Machine-learning estimates, not calculations

- 2H-MoS2, Li_{i}-C_{S} pair: ML-HSE06 (remark: shallow levels aren't counted) trap level Et − Ev (1+/0) 0.17 eV
- ZB GaAs, W_{Ga}-Cu_{Ga} pair: estimated HSE06 (remark: shallow levels aren't counted) trap level Et − Ev (0/1-) 0.78 eV
- beta-Si3N4, Na_{Si}-La_{Si} pair: ML-predicted HSE06 (remark: shallow levels aren't counted) trap level Et − Ev (2+/1+) 0.01 eV
- cubic GaP, Ti_{Ga}-Se_{P} pair: surrogate HSE06 (remark: shallow levels aren't counted) trap level Et − Ev (2+/1+) 0.39 eV